Surrogate-model predictions

Q: What does estimated HSE06 give for the nearest-neighbour configuration of the Be interstitial and F on the O sublattice in monoclinic HfO2?
A: The Fermi-level-dependent binding energy at the host's own trapped hole's level is -0.45 eV.